Predictions of a model fitted to DFT (not first-principles results):

C22H14Br2F4N6O2Zn (C2) | ML-r²SCAN+rVV10 shifted to the HSE06 gap | index of refraction at 589 nm 1.9
K2BeGeS4 (I-42m) | ML-r²SCAN and PBEsol+U | intensity of the strongest IR band 1239 km/mol